crystal  method  remark  threshold shift [V]
SiO2/HfO2 (amorphous, oxide dipole layer with Cs/Ag = 75/25)  ML-r2SCAN  a learned potential made the glass; this method failed a lab check; the HfO2 is largely crystalline  -2.022
amorphous SiO2/HfO2 with an oxide layer of 50% Ho and 50% Sc  ML-r2SCAN  a learned potential made the glass; this method failed a lab check; the HfO2 is largely crystalline  -0.247